Formula & Symmetry & Theory & Remark & Result \\
\hline
In3Pb2Br8 & P-1, No. 2 & ML-r2SCAN+rVV10 shifted to the HSE06 gap & - & 589 nm birefringence 0.129 \\
Nd5Tl3 & I4/mcm, No. 140 & ML-DFT (r2SCAN) & probably metallic, and in good metals electrons carry most of the heat & amorphous limit of the lattice thermal conductivity 0.346 W/m-K \\
ScIn2Se4 & Imma, No. 74 & ML-DFT (r2SCAN) & - & max. phonon frequency 252 cm⁻¹ \\
Ni3InAs & Pmmn, No. 59 & ML-DFT (r2SCAN) & - & volume-normalized absorption cross section of a small nanosphere in water (400–700 nm) 18.5 μm²/μm³ \\